Wherever a method is named below, the value is a machine-learned estimate of what it would give, not a calculation or measurement. Some random noise has been added.

The surrogate HSE06 prediction for the binding energy of a complex of a single Au interstitial and Fe at an interstitial site at nearest-neighbour separation in CeO2 (remark: all defects neutral) is 2.14 eV.
For the Ru interstitial immediately neighbouring the Ni_Ti substitutional defect in tetragonal SrTiO3, surrogate HSE06 gives the pair binding energy (energy of the isolated neutral defects minus that of the neutral pair) as 4.5 eV.
Q: What is the surrogate r2SCAN interfacial dopant segregation energy for Pt (fcc) on Ge(001) with S on a host lattice site at the interface (remark: an idealized interface)? A: -1.99 eV.
Using surrogate HSE06, we find that the pairing energy (isolated neutral defects minus neutral pair, positive if bound) for N at an interstitial site and Ru at an interstitial site side by side in rutile GeO2 is 4.2 eV.
Going by surrogate r2SCAN, the interfacial work of separation (both surfaces relaxed, impurity retained by the one that binds it more strongly) for the Ir(111)-on-fluorite-type SrF2(110) interface carrying S impurities at 4.3e14 cm⁻² (remark: not checked against measurements) should be 0.0 J/m².
The binding energy (cost of moving the two defects far apart, all species neutral) that surrogate HSE06 assigns to the nearest-neighbour configuration of the S-on-Si substitution and a single W interstitial in silicon is 1.2 eV.
Surrogate r2SCAN predicts the interfacial dopant segregation energy for a single Zr interstitial placed at the WB-on-Si(110) interface (remark: an idealized interface) to be -3.3 eV.
According to surrogate r2SCAN, the interfacial dopant segregation energy for an interface between BaGe and Si(111) containing In substituting for Si (remark: an idealized interface) equals -1.2 eV.
Entry for the Co_i defect bound to the dopant-decorated vacancy As2V in Ge: surrogate HSE06 attachment energy (one extra neutral interstitial joining a neutral cluster, positive if bound) = 3.47 eV.
